Estimates for ideal, clean interfaces

Li2S(110) covered by AgCuS(010) by surrogate r2SCAN+rVV10 → work of separation 0.64 J/m²
Gd2BiO2(101) covered by TiSi(110) by surrogate r2SCAN+rVV10 → work of separation 1.57 J/m²
Fd-3m LaMg2(100) on Pm-3m TmIn3(110) by surrogate r2SCAN+rVV10 → work of separation 2.06 J/m²
BeO2H2(101) covered by Mg3Sb2(10-11) by surrogate r2SCAN+rVV10 → work of separation 0.51 J/m²
Ta(111) covered by NiGe(101) by surrogate r2SCAN+rVV10 → work of separation 4.33 J/m²
CoGe2(201) covered by Ru(10-11) by surrogate r2SCAN+rVV10 → work of separation 4 J/m²
HfSi(110) covered by Ho(0001) by surrogate r2SCAN+rVV10 → work of separation 2.88 J/m²
Pd(100) covered by Na(100) by surrogate r2SCAN+rVV10 → work of separation 1.91 J/m²
Ibam Ti6Ge5(011) on P-3m1 MgCl2(0001) by surrogate r2SCAN+rVV10 (remark: this method failed a lab check: work of separation) → work of separation 0.22 J/m²
LiC(011) covered by Ba3SiO5(001) by surrogate r2SCAN+rVV10 → work of separation 0.6 J/m²
La2O2S(0001) covered by Ta2Se3(10-1) by surrogate r2SCAN+rVV10 (remark: this method failed a lab check: work of separation) → work of separation 0.72 J/m²
Cs2S3(110) covered by Ca2Sn(001) by surrogate r2SCAN+rVV10 → work of separation 0.99 J/m²
K2MgH4(001) covered by Rh(100) by surrogate r2SCAN+rVV10 (remark: this method failed a lab check: work of separation) → work of separation 1.24 J/m²
Al(111) covered by FePt(001) by surrogate r2SCAN+rVV10 → work of separation 4.63 J/m²
RuAl2(101) covered by TaON(100) by surrogate r2SCAN+rVV10 → work of separation 1.73 J/m²
trigonal Pr2O3(0001) covered by Zr5Al3C(10-10) by surrogate r2SCAN+rVV10 (remark: this method failed a lab check: work of separation) → work of separation 1.58 J/m²
YMg(100) covered by Cr(100) by surrogate r2SCAN+rVV10 → work of separation 2.22 J/m²
tetragonal MoO2(101) covered by Ni2Ge(001) by surrogate r2SCAN+rVV10 → work of separation 2.34 J/m²
Na(110) in contact with TiO2(001) (anatase structure) by surrogate r2SCAN+rVV10 (remark: this method failed a lab check: a work of adhesion's change between two substrates) → work of separation 1.35 J/m²
Fm-3m Au(100) on C2/m CuAl(10-1) by surrogate r2SCAN+rVV10 → work of separation 2.88 J/m²
Ti(0001) covered by Mo3Ge(100) by surrogate r2SCAN+rVV10 → work of separation 5 J/m²
K2S(111) covered by Ir(100) by surrogate r2SCAN+rVV10 (remark: this method failed a lab check: work of separation) → work of separation 0.57 J/m²
LaMg3(100) covered by Re(0001) by surrogate r2SCAN+rVV10 → work of separation 2.77 J/m²
Sr3GeO(100) covered by K3AuO(110) by surrogate r2SCAN+rVV10 → work of separation 1.39 J/m²
GeS(100) covered by Nb2O5(100) by surrogate r2SCAN+rVV10 → work of separation 0.37 J/m²
Pmmn TaNi3(100) on Fm-3m YB12(111) by surrogate r2SCAN+rVV10 → work of separation 5.9 J/m²
NaO(0001) covered by K3Bi(0001) by surrogate r2SCAN+rVV10 → work of separation 0.61 J/m²
PtSi(011) covered by Nb4O5(101) by surrogate r2SCAN+rVV10 → work of separation 2.08 J/m²
PbClF(001) covered by Bi(01-12) by surrogate r2SCAN+rVV10 (remark: this method failed a lab check: work of separation) → work of separation 0.22 J/m²
Co2FeAl(110) covered by Mg(10-11) by surrogate r2SCAN+rVV10 → work of separation 2.48 J/m²
Rb2HgO2(001) covered by LaSb(100) by surrogate r2SCAN+rVV10 (remark: this method failed a lab check: work of separation) → work of separation 0.2 J/m²
Nb3B2(110) covered by PrH2(110) by surrogate r2SCAN+rVV10 → work of separation 2.45 J/m²